# Properties predicted by machine learning for materials that may not exist (not calculations)

With ML-r2SCAN+rVV10 with HSE06 band edges, we obtain for the interface between titanium aluminide (101) and barium oxide (001) a Schottky barrier Φn of 0.10 eV.

With ML-r2SCAN+rVV10 with HSE06 band edges, we obtain for the interface between platinum (001) and tin dioxide (110) a Schottky barrier Φn of 0.23 eV.